ML-r²SCAN gives a rhombohedral Y2Th17(10-14) slab (space group R-3m) a surface energy per unit area of 1.2 J m⁻².
ML-r2SCAN+rVV10 predicts that amorphous Nb46Ti23Ni21Sr10 oxide (remark: a learned potential made the glass) has a modulus of elasticity in tension of 86 GPa.
ML-r2SCAN+rVV10 with HSE06 band edges predicts that the Ru(0001)/monolayer TiS3 contact (remark: this method failed a lab check) has a Φ_Bn of 0.1 eV.
ML-r²SCAN predicts that an orthorhombic TiThO4(010) slab (space group Pmc21) has a surface energy per unit area of 1.1 J m⁻².
ML-r²SCAN gives a film of Mg3Au on a-SiO2 (remark: a learned potential made the glass; this method failed a lab check) an effective work function of 3.4 eV.
ML-GGA-PBEsol predicts that a hexagonal MgCrO2(10-13) slab (space group P63/mmc) has a WF of 3.4 eV.
ML-r²SCAN predicts that tetragonal Y2MgCo (space group P42/mmc) has an E_form of 0.0 eV atom⁻¹.
an ML model of a dielectric-dependent hybrid+SOC predicts that the junction between LaScO3 and La0.5Y0.5ScO3, strained to PbSn0.75Ti0.25O3 (001) (remark: this method failed a lab check) has a conduction-band edge of La0.5Y0.5ScO3 above that of LaScO3 of 0.0 eV.
ML-r²SCAN predicts that neutral V_{O} in triclinic Ba2Fe7O18 (space group P-1) (O-rich) has a formation energy E_f of 0.3 eV.
ML-r²SCAN gives orthorhombic Er4ZnNi4Au3 (space group Pnma) an electrical resistivity at 300 K of 40 μΩ·cm.
ML-r²SCAN gives Ba3Cd8Fe3Ir (space group C2/m) an elastic shear modulus of 17 GPa.
ML-r2SCAN+rVV10 gives triclinic Ge14H15N5O4 (space group P-1) a m_h of 2.9 m0.
ML-r2SCAN+rVV10 predicts that the PdTe2/monolayer Bi2Te3 contact has an unrelaxed W_sep of 0.3 J m⁻².
ML-HSE gives orthorhombic TeO2Cl2 (space group Pnma) a high-frequency dielectric constant of 3.5.
ML-r²SCAN gives the (10-1) surface of Co4InO8 (space group C2/m) a r²SCAN adsorption energy of CO of -1.1 eV.
ML-HSE gives Ba2Cu7F18 (space group P-1) a predicted bandgap of 4.5 eV.
ML-r²SCAN predicts that HfW2 on AlGaN2(000-1) has an interfacial energy of -0.4 J m⁻².
ML-r2SCAN+rVV10 predicts that tetragonal AlInAs2(112) [zincblende (110)] deposited on tetragonal MgGeAs2(110) (remark: this method failed a lab check) has a work of separation of 1.6 J m⁻².
ML-r2SCAN+rVV10 predicts that amorphous Ge18Te60Se22 (remark: a learned potential made the glass) has a mass density ρ_m of 5.2 g/cc.
ML-r²SCAN predicts that monoclinic LiCu15Mo8O32 (space group C2) has a high-frequency dielectric constant of 5.7.
ML-r2SCAN with hybrid band edges gives a-SiZrO4 on top of Ge (remark: a learned potential made the glass; this method failed a lab check) a conduction band offset (SiZrO4 relative to Ge) of 3.1 eV.
ML-r2SCAN+rVV10 gives monolayer PdSe2 on Cu(110) an unrelaxed W_sep of 1.9 J m⁻².
ML-r2SCAN+rVV10 predicts that triclinic NpH3GePO5 (space group P-1) has an effective mass of electrons of 19 m0.
ML-r²SCAN predicts that monoclinic Sc3TiS6 (space group C2/m) has an electrical resistivity at 300 K of 67 μΩ·cm.